Q: What does ML-r2SCAN meta-GGA give for amorphous Sb75La12Ta7Ti6 oxynitride with 37% N (remark: a learned potential made the glass)?
A: The energy of formation per atom is -1.47 eV/atom.

Q: What does ML-r2SCAN meta-GGA give for amorphous Si0.42La0.38Y0.2O1.71 (remark: a learned potential made the glass)?
A: The energy of formation per atom is -3.45 eV/atom.

Task: estimate the ML-r2SCAN+D3 result for amorphous As39Mg15S26Se20 (remark: a learned potential made the glass).
Answer: energy of formation per atom -0.35 eV/atom

Task: estimate the ML-r2SCAN meta-GGA result for amorphous Mg52Al34Sb14 oxide (remark: a learned potential made the glass).
Answer: energy of formation per atom -2.76 eV/atom